# Properties predicted by machine learning for materials that may not exist

SrZr0.75Hf0.25O3/SrTiO3 on PbZr0.25Hf0.75O3(001) / an ML model of a dielectric-dependent hybrid + spin-orbit coupling (remark: this method failed a lab check) / VBO (SrZr0.75Hf0.25O3 − SrTiO3) -0.92 eV